Formula & Theory & Remark & E-modulus [GPa] \\
\hline
amorphous niobium-tin-sulfur (25 at.% Nb, 25 at.% Sn and 50 at.% S) & ML-r2SCAN+rVV10 & a learned potential made the glass & 45.3 \\
a-GeBaO$_{x}$ (Ge:Ba = 84:16) & ML-r2SCAN+rVV10 & a learned potential made the glass & 52.0 \\
amorphous Co76Al24 oxynitride with 50% N & ML-r2SCAN+rVV10 & a learned potential made the glass & 126 \\
a-In$_{0.53}$W$_{0.31}$Ge$_{0.16}$O$_{x}$ & ML-r2SCAN+rVV10 & a learned potential made the glass & 72 \\
Ti–Nb–B metallic glass (72 at.% Ti, 15 at.% Nb and 13 at.% B) & ML-r²SCAN & a learned potential made the glass; the modulus is about 15% above a fully relaxed glass's & 107 \\
amorphous Hf69Ti15Ta11Mg5 oxide & ML-r2SCAN+rVV10 & a learned potential made the glass & 140 \\
a-B–P (83 at.% B and 17 at.% P) & ML-r²SCAN & a learned potential made the glass; the modulus is about 15% above a fully relaxed glass's & 197 \\
a-NaInO$_{x}$ (Na:In = 94:6) & ML-r2SCAN+rVV10 & a learned potential made the glass & 38.1 \\
a-Al$_{0.7}$Si$_{0.23}$Sr$_{0.07}$O$_{x}$ & ML-r2SCAN+rVV10 & a learned potential made the glass & 115 \\
amorphous B42H33N25 at 2.364 g/cm³ & ML-r2SCAN+rVV10 & a learned potential made the glass & 292 \\
amorphous Ga7Sn14In46Se33 & ML-r2SCAN+rVV10 & a learned potential made the glass & 38.7 \\
a-Si:H (35 at.% H, density 2.134 g/cm³) & ML-r2SCAN+rVV10 & a learned potential made the glass & 83 \\